Neural-network predictions for possibly hypothetical materials (not calculations).

When vanadium interstitial migration in lead(II) metavanadate (PbV$_{2}$O$_{6}$) (#62) (ion charge: 2, path: the easiest) is calculated with ML-r2SCAN+rVV10 on a learned potential's paths, the E$_{mig}$ is 1.36 eV.
We ran ML-r2SCAN+U on FeV$_{2}$O$_{7}$ (#148) and found that its electron band mass is 3.3 m₀.
When cadmium aluminum selenide (CdAl$_{2}$Se$_{4}$) (#227) is calculated with ML-r2SCAN, the bulk modulus K is 71 GPa.
When the Zn$_{0.625}$Cd$_{0.375}$S$_{0.625}$Se$_{0.3125}$Te$_{0.0625}$/Al$_{0.3125}$In$_{0.6875}$P heterojunction, strained to InP (001) is calculated with ML-HSE06 with spin–orbit coupling (remark: this method failed a lab check), the ΔE$_{v}$ (Zn$_{0.625}$Cd$_{0.375}$S$_{0.625}$Se$_{0.3125}$Te$_{0.0625}$ relative to In$_{0.6875}$Al$_{0.3125}$P) is -0.32 eV.
When the a-Al$_{0.8}$Zn$_{0.2}$O$_{1.4}$/InAs heterojunction is calculated with ML-r2SCAN with hybrid band edges (remark: a learned potential made the glass; this method failed a lab check), the conduction-edge offset (Al$_{0.8}$Zn$_{0.2}$O$_{1.4}$ relative to InAs) is 2.99 eV.
When Cr on Ge's site in K3Ge(OH)S3·H2O (P-1) is calculated with ML-r2SCAN with HSE06 band edges (remark: further charges may be stable), the (0/-1) charge transition level above the VBM is 2.62 eV.
When CaMg$_{3}$VO$_{5}$ (#160) is calculated with ML-r2SCAN+U, the estimated energy gap is 2.22 eV.
When melt-quenched amorphous Si$_{28.6}$La$_{7}$Ti$_{1.1}$O$_{50.7}$N$_{12.7}$ is calculated with an ML model of a learned potential, the ρ$_{mass}$ is 3.32 g/cc.